Machine-learning estimates, not calculations

[surrogate HSE] monoclinic hafnia, substitutional strontium on the hafnium site adjacent to a vanadium interstitial (remark: shallow levels aren't counted): acceptor level (1-/0) below Ec = 1.94 eV